ML estimates for materials that may not exist (not first-principles results)

Q: What does ML-DFT-r2SCAN give for La8CoNi2Ir (P2/m)?
A: The Drude plasma frequency is 2.39 eV.

Task: estimate the ML model of a learned potential result for amorphous Ge61Bi13Te26.
Answer: mass density 5.34 g/cm3

Task: estimate the ML-r2SCAN+rVV10 result for monolayer PdSe2 on Pd(110).
Answer: unrelaxed work of separation W_sep 1.90 J m⁻²

Task: estimate the ML-r2SCAN+rVV10 with HSE06 band edges result for Zn on Mg's site in MgCd2ZnTe4 (Ccce) (in the growth that favours it most) (remark: further charges may be stable).
Answer: defect formation energy E^f for a mid-gap Fermi level 0.01 eV

Q: What does ML-DFT-r2SCAN give for Ag5Ga2O6 (P-31m)?
A: The shear modulus μ is 29.2 GPa.

Task: estimate the ML-DFT-r2SCAN result for a NbMo/Al2O3 stack (remark: a learned potential made the glass).
Answer: unrelaxed work of separation 2.51 J m⁻²

Task: estimate the ML-r2SCANh result for SrZn4Si16P4 (C2221).
Answer: static relative permittivity 14.6

Q: What does ML-DFT-r2SCAN give for amorphous SiO2/HfO2 with an oxide layer of 50% Ag and 50% Dy (remark: a learned potential made the glass; this method failed a lab check; the HfO2 is largely crystalline)?
A: The Vth change is -0.835 V.